ML-r2SCAN predicts that Mg3TiRh4 in R-3m has a cohesive energy of 4.63 eV/atom. ML-r2SCAN gives BaB2C6 in Cmcm a cohesive energy of 6.84 eV/atom. ML-r2SCAN gives ScRuGe in P4/nmm a cohesive energy of 5.51 eV/atom. ML-r2SCAN gives Ag2Sc5 in C2/m a cohesive energy of 3.85 eV/atom. ML-r2SCAN gives ThZr2Te2O9 in P-1 a cohesive energy of 6.18 eV/atom. ML-r²SCAN+rVV10 predicts that Ac3Be3Sb3TeSe2 in P3m1 has a cohesive energy of 4.45 eV/atom. ML-r2SCAN gives Ag3Al2Ga4 in P3m1 a cohesive energy of 2.94 eV/atom. ML-r2SCAN gives Sr8GaRh2 in P-1 a cohesive energy of 2.68 eV/atom. ML-r2SCAN predicts that SrLaMn10 in Pmmm has a cohesive energy of 3.14 eV/atom. ML-r²SCAN+rVV10 gives K3Na2InBr6 in C2/m a cohesive energy of 3.05 eV/atom. ML-r2SCAN gives La3Sc16Ta7N28 in I-43m a cohesive energy of 6.78 eV/atom. ML-r2SCAN predicts that Cr6GaTa in Pm-3 has a cohesive energy of 3.84 eV/atom. ML-r2SCAN gives Y2RuGe2 in P4/mnc a cohesive energy of 5.33 eV/atom. ML-r2SCAN predicts that Sc5InGa3 in P63/mcm has a cohesive energy of 4.02 eV/atom. ML-r²SCAN+rVV10 gives Np2SbTe5 in P2/m a cohesive energy of 3.98 eV/atom. ML-r2SCAN gives LuNi5B2 in Immm a cohesive energy of 5.42 eV/atom.